Estimates, from a fitted model

For each compound: ML-estimated Vickers hardness [gigapascals]; ML-estimated highest optical phonon frequency [cm⁻¹]; ML-estimated thermal conductivity κ [W/(m K)]; ML-estimated Young modulus [GPa]
ErAsO4: 6.6 899 9.2 160
SiCoCuPd: 5.5 348 32.0 213
ScSi2Os3: 13.4 427 12.3 309
Ba3CuTa2O9: 9.8 814 2.54 182
HfNbTaTiRhN5: 15.7 671 9.7 354
Sc2Ni17: 3.69 310 53 204
Zr3.2Ti1.8Si3: 13.2 415 22.7 240
Pm-3m LuNi3: 4.41 263 21.9 175
Fm-3m Ti0.93Ta0.07C: 30.4 653 36.4 466
Rb3Nb2CrSe11: 1.47 341 0.68 25.5
PrVB4: 20.5 877 11.6 376
La0.84Y1.16O3: 7.3 600 3.05 168
Tb2ZnGe2Ga9: 3.81 243 15.6 85
Y(CuSi)2: 5.1 442 56 184
Ni2.34Ga3.66: 8.7 262 68 183
Ti0.81V0.19C: 32.3 691 31.5 470
Fm-3m HfCrGe: 6.8 276 8.2 203
Se3HgFe2: 1.27 274 1.87 42.5
I4/mcm SiRu3: 8.4 333 17.2 312
W0.85Mo0.15N0.94: 21.2 600 23.5 456
Nb0.99Mo0.01N0.98: 18.7 567 59 401
Ag1.99Ni0.01Zn0.88Mg0.12SnS4: 2.10 365 0.89 49.3
P2O: 5.8 814 13.3 35.3
Pb0.97Sr0.03F2: 1.35 278 1.13 60